Within ML-r²SCAN, a RhSb/gallium nitride (0001) Schottky junction is found to have a γ_int of 1.70 J/m².
Within ML-r²SCAN, CaSi on diamond(001) is found to have a γ_int of 3.87 J/m².
an Au3In/aluminum nitride (000-1) Schottky junction was studied in ML-r²SCAN, where its γ_int equals 1.50 J/m².
Within ML-r²SCAN, a Sc2Sb/silicon(001) Schottky junction, with W segregation is found to have a γ_int of 0.35 J/m².
Within ML-r²SCAN, a diplatinum silicide/gallium arsenide (110) Schottky junction is found to have a γ_int of 0.85 J/m².
Within ML-r²SCAN, VB on Si(001) is found to have a γ_int of 2.11 J/m².
a CuZn/Ga2AsP(001) Schottky junction was studied in ML-r²SCAN, where its γ_int equals 1.03 J/m².
Rh on BP(110) was studied in ML-r²SCAN, where its γ_int equals 0.09 J/m².
Within ML-r²SCAN, a magnesium diboride/c-BN(001) Schottky junction is found to have a γ_int of 3.41 J/m².
Within ML-r²SCAN, a MgIr2/zinc sulfide (110) Schottky junction is found to have a γ_int of 0.61 J/m².
Within ML-r²SCAN, an YPd3/aluminum nitride (0001) Schottky junction is found to have a γ_int of 1.69 J/m².
Within ML-r²SCAN, a PtSn4/6H-SiC(000-1) Schottky junction is found to have a γ_int of 1.58 J/m².
a ZrZn/In2AsP(001) Schottky junction was studied in ML-r²SCAN, where its γ_int equals -0.44 J/m².
a palladium monosilicide/CdZnTe2(110) Schottky junction was studied in ML-r²SCAN, where its γ_int equals 0.70 J/m².
Within ML-r²SCAN, VP4 on GaAs(001) is found to have a γ_int of 1.07 J/m².
Within ML-r²SCAN, TaCr2 on GaN(0001) is found to have a γ_int of 1.15 J/m².